Mg (101̄1) (P6₃/mmc)/BaS (100) (Fm3̄m) by ML-r2SCAN+rVV10 with HSE06 band edges (remark: this method failed a lab check) -> n-SBH 0.34 eV
Fm-3m PtIn2(110) on I4/mmm Ba3In2O6(001) by ML-r2SCAN+rVV10 with HSE06 band edges (remark: this method failed a lab check) -> n-SBH -0.12 eV
CoSi (100) (P2₁3)/Bi₂Al₄O₉ (010) (Pbam) by ML-r2SCAN+rVV10 with HSE06 band edges (remark: this method failed a lab check) -> n-SBH 1.22 eV
InTe (100) (Fm3̄m)/ZnCN₂ (110) (I4̄2d) by ML-r2SCAN+rVV10 with HSE06 band edges (remark: this method failed a lab check) -> n-SBH 2.72 eV
P-31m Ta2N(0001) on Pnma SrHfO3(010), fit 3 by ML-r2SCAN+rVV10 with HSE06 band edges (remark: this method failed a lab check) -> n-SBH 1.76 eV
NiAl (110) (Pm3̄m)/UO₃ (110) (Pm3̄m) by ML-r2SCAN+rVV10 with HSE06 band edges (remark: this method failed a lab check) -> n-SBH 0.37 eV
TaS₂ (0001) (P6₃/mmc)/AgScO₂ (0001) (R3̄m) by ML-r2SCAN+rVV10 with HSE06 band edges (remark: this method failed a lab check) -> n-SBH 3.08 eV
MoSi₂ (001) (I4/mmm)/PrOBr (001) (P4/nmm) by ML-r2SCAN+rVV10 with HSE06 band edges (remark: this method failed a lab check; 4f levels left out) -> n-SBH 2.05 eV
MoP (101̄0) (P6̄m2)/CaGeN₂ (001) (I4̄2d) by ML-r2SCAN+rVV10 with HSE06 band edges (remark: this method failed a lab check) -> n-SBH 1.97 eV
LaMg (100) (Pm3̄m)/CaMoO₄ (001) (I4₁/a) by ML-r2SCAN+rVV10 with HSE06 band edges (remark: this method failed a lab check) -> n-SBH 0.35 eV
Pm-3m HfRu(100) on Fm-3m ZrO2(111) by ML-r2SCAN+rVV10 with HSE06 band edges (remark: this method failed a lab check) -> n-SBH 0.92 eV
P-3m1 Sc2C(0001) on F-43m YPtSb(110) by ML-r2SCAN+rVV10 with HSE06 band edges (remark: this method failed a lab check) -> n-SBH 0.66 eV
Nb₃Si₂ (110) (P4/mbm)/In₄Sn₃O₁₂ (011̄) (P1̄) by ML-r2SCAN+rVV10 with HSE06 band edges (remark: this method failed a lab check) -> n-SBH -0.66 eV
Nb₃Au (111) (Pm3̄n)/BaSnO₃ (110) (Pm3̄m) by ML-r2SCAN+rVV10 with HSE06 band edges (remark: this method failed a lab check) -> n-SBH -0.69 eV
P63/mmc Hf(10-10) on Im-3 IrP3(100) by ML-r2SCAN+rVV10 with HSE06 band edges (remark: this method failed a lab check) -> n-SBH 0.97 eV
LaBi (100) (Fm3̄m)/TlI (010) (Cmcm) by ML-r2SCAN+rVV10 with HSE06 band edges (remark: this method failed a lab check) -> n-SBH 0.48 eV
LaBi (100) (Fm3̄m)/BeO (101̄0) (P6₃mc) by ML-r2SCAN+rVV10 with HSE06 band edges (remark: this method failed a lab check) -> n-SBH 4.62 eV
TaTe₂ (201̄) (C2/m)/NiTiO₃ (0001) (R3̄) by ML-r2SCAN+rVV10 with HSE06 band edges (remark: this method failed a lab check) -> n-SBH 2.76 eV
ZrSiS (001) (P4/nmm)/SrCN₂ (011̄2) (R3̄m) by ML-r2SCAN+rVV10 with HSE06 band edges (remark: this method failed a lab check) -> n-SBH 2.87 eV
P63/mmc MnSb(10-10) on I41/amd ThCl4(101) by ML-r2SCAN+rVV10 with HSE06 band edges (remark: this method failed a lab check) -> n-SBH 1.41 eV
Pm-3m YB6(110) on Pca21 HfO2(110) by ML-r2SCAN+rVV10 with HSE06 band edges (remark: this method failed a lab check) -> n-SBH 1.90 eV
NbC (100) (Fm3̄m)/Ag₂GeS₃ (001) (P2₁2₁2₁) by ML-r2SCAN+rVV10 with HSE06 band edges (remark: this method failed a lab check) -> n-SBH 0.40 eV
Fm-3m ZrN(100) on R-3m BaTiF6(10-10) by ML-r2SCAN+rVV10 with HSE06 band edges (remark: this method failed a lab check) -> n-SBH 0.57 eV
Ti (101̄0) (P6₃/mmc)/ScAlN₂ (010) (Pmc2₁) [wurtzite (10-10)] by ML-r2SCAN+rVV10 with HSE06 band edges (remark: this method failed a lab check) -> n-SBH 1.59 eV